Machine-learning estimates, not calculations

ferroelectric orthorhombic HfO2, substitutional La impurity at the Hf site neighboring a substitutional P impurity at the O site
functional: estimated HSE06
association energy (positive means attraction) for (La_Hf–P_O)[2-] formed from La_Hf[-] + P_O[-]: -0.15 eV